Estimates from a network trained on simulations

## monoclinic Ga3 O2 P1 [C2/m, #12], (001)-oriented surface
ML-RPBE results
OH adsorption energy using the revised PBE functional of Hammer, Hansen and Nørskov: 0.29 eV

## rhombohedral Cu11 S9 [R3m, #160], (11-20)-oriented surface
ML-r2SCAN meta-GGA results
CO adsorption energy (r2SCAN): -0.81 eV

## monoclinic C27 Fe1 Hf4 Si34 Ta6 [P2_1/c, #14], (110)-oriented surface
ML-RPBE results
DFT-RPBE adsorption energy E_ads of O: -1.26 eV

## Li3NbO3 [P21/c], (11-1) surface
an ML model of the study of adsorption in HSE06 (starting from r²SCAN's structures) results
hybrid-DFT (HSE06) adsorption energy for *H: -0.34 eV

## orthorhombic Al6 Ga2 Ni1 [Immm, #71], (100)-oriented surface
ML-r2SCAN meta-GGA results
r2SCAN-calculated oxygen adsorption energy ΔE_O: -1.98 eV

## Ag4TeSe5 [P-1], (1-10) surface
ML-RPBE results
DFT-RPBE adsorption energy E_ads of H: 0.17 eV

## melilite-type Sr2MnGe2O7, (001)-oriented surface
ML-RPBE results
DFT-RPBE adsorption energy E_ads of O: 1.69 eV

## KPd2In3 [P6/mmm], (0001) surface
an ML model of the study of adsorption in HSE06+D4 (starting from r²SCAN's structures) results
ΔE_ads of H (HSE06-D4): -0.23 eV

## orthorhombic C4 Mo3 V1 [Cmmm, #65], (201)-oriented surface
an ML model of the study of adsorption in HSE06 (starting from r²SCAN+rVV10's structures) results
hybrid-DFT (HSE06) adsorption energy for *S: -0.95 eV

## tetragonal Te4 Ti6 W1 [I-42m, #121], (102)-oriented surface
an ML model of the study of adsorption in HSE06 (starting from r²SCAN+rVV10's structures) results
hybrid-DFT (HSE06) adsorption energy for *S: -3.01 eV

## monoclinic O1 S2 Ti1 Tl2 [P2_1/c, #14], (010)-oriented surface
ML-BEEF-vdW, on RPBE's structures results
energy of adsorption Ead of carbon at the BEEF-vdW level: 4.80 eV

## hexagonal Ni3 W1 [P6_3/mmc, #194], (0001)-oriented surface
ML-RPBE results
DFT-RPBE adsorption energy E_ads of N: -0.51 eV

## cubic Ca1 Ga1 [Pm-3m, #221], (110)-oriented surface
ML-RPBE results
DFT-RPBE adsorption energy E_ads of N: -0.31 eV

## monoclinic C2H8Cl5Hg2N [P2_1/c, #14], (010)-oriented surface
an ML model of the study of adsorption in HSE06+D4 (starting from r²SCAN+rVV10's structures) results
CO adsorption energy (HSE06+D4): -0.13 eV

## tetragonal Cs1 Ir2 O8 Pd2 [P4_2/m, #84], (101)-oriented surface
ML-RPBE results
DFT-RPBE adsorption energy E_ads of O: 2.04 eV

## hexagonal Cd1 Pd2 [P6_3/mmc, #194], (10-10)-oriented surface
ML-RPBE results
DFT-RPBE adsorption energy E_ads of C: 3.06 eV